* monoclinic Al3 Rh7 (C2/m): ML-r2SCAN √⟨v_F²⟩ 3.31 ×10⁵ m/s